Surrogate-model predictions

3C-silicon carbide (F-43m, No. 216), V_{Si}-mediated In_{Si} diffusion, +1 charge state by estimated r2SCAN → migration barrier 6.83 eV
orthorhombic disilicon dinitride oxide (Cmc2₁, No. 36), interstitial C diffusion, +4 charge state by ML-estimated HSE06 → migration barrier 1.73 eV
zinc-blende cadmium telluride (F-43m, No. 216), interstitial W diffusion, +1 charge state by ML-predicted r2SCAN → migration barrier 0.87 eV
ZnO, boron–vacancy pair moving on the zinc sublattice, 1- charge state by ML-predicted r2SCAN → migration barrier 2.06 eV
Si3N4 (P63/m), P migration by the interstitial mechanism, β-phase, charge +3 by ML-r2SCAN → migration barrier 0.57 eV
zinc-blende aluminum arsenide (F-43m, No. 216), V_{As}-mediated I_{As} diffusion, +1 charge state by ML-estimated r2SCAN → migration barrier 2.88 eV
WSe2 (P63/mmc), Ca migration by the interstitial mechanism, bulk 2H, charge +2 by ML-HSE06 → migration barrier 1.4 eV
diamond-cubic silicon (Fd-3m, No. 227), interstitial Fe diffusion, +2 charge state by ML-predicted HSE06 → migration barrier 0.78 eV
rhombohedral LAO (R-3c, No. 167), interstitial vanadium diffusion, +2 charge state by estimated r2SCAN → migration barrier 1.96 eV
zinc-blende ZnSe (F-43m, No. 216), interstitial S diffusion, neutral by surrogate r2SCAN → migration barrier 0.65 eV
garnet Y₃Al₅O₁₂ (Ia-3d, No. 230), interstitial vanadium diffusion, neutral by ML-estimated r2SCAN → migration barrier 0.81 eV
zinc-blende ZnS (F-43m, No. 216), V_{S}-mediated Br_{S} diffusion, +1 charge state by ML-HSE06 → migration barrier 2.67 eV
zircon-type hafnium orthosilicate (I4₁/amd, No. 141), interstitial Bi diffusion, -1 charge state by ML-predicted r2SCAN → migration barrier 0.56 eV
ZrSiO4 (I41/amd), Ca migration by the interstitial mechanism, zircon-type, charge +2 by ML-predicted HSE06 → migration barrier 0.32 eV
bixbyite yttria (Ia-3, No. 206), V_{O}-mediated S_{O} diffusion, -2 charge state by estimated r2SCAN → migration barrier 3.13 eV
β-gallium(III) oxide (C2/m, No. 12), interstitial Sc diffusion, +3 charge state by ML-estimated r2SCAN → migration barrier 0.82 eV